Estimates, from a fitted model

For each compound: ML-estimated work function [eV]; ML-estimated shear modulus μ [GPa]
Ta0.98Zr0.02C0.93 = 4.09 217
Sn2H14C7Br6N7 = 4.95 6.0
Ta0.54S0.46 = 4.62 72
Cs2 I6 Se1 = 5.05 5.7
La0.79Ca0.21B6 = 2.65 126
RbNd2CuSe4 = 3.82 23.7
As1 F6 Se2 Te1 = 5.76 9.3
Br7 Cs1 La2 (space group Pnma, orthorhombic) = 4.00 9.5